Estimated by a model fitted to DFT

wurtzite AlN, substitutional manganese impurity at the aluminum site neighboring the chromium interstitial (Mn(Al)–Cr(i))
functional: estimated hybrid DFT (HSE06)
pair binding energy (isolated defects minus complex) for Mn(Al)^0 + Cr(i)^+2 → (Mn(Al)–Cr(i))^+2: 1.1 eV

4H-SiC, substitutional molybdenum impurity at the silicon site neighboring a silicon monovacancy (Mo(Si)–V(Si))
functional: ML-hybrid DFT (HSE06)
pair binding energy (isolated defects minus complex) for Fermi level at the valence band maximum: 0.41 eV

monoclinic HfO2, substitutional iron impurity at the hafnium site neighboring the hydrogen interstitial (Fe(Hf)–H(i))
functional: ML-estimated hybrid DFT (HSE06)
pair binding energy (isolated defects minus complex) for neutral pair from neutral constituents: 4.89 eV